Q: What does ML-r2SCAN+rVV10 give for RbBa2Sn(CN2)(N3)F4 (space group Cmme)?
A: The estimated band gap is 3.14 eV.